Sc2Ge17 (R-3m) by ML-r2SCAN meta-GGA → mean imaginary dielectric constant ε₂ due to interband transitions at wavelengths of 800 to 2500 nm 17
ScMg₅Pt₆ (Cmmm) by ML-r2SCAN meta-GGA → mean imaginary dielectric constant ε₂ due to interband transitions at wavelengths of 800 to 2500 nm 34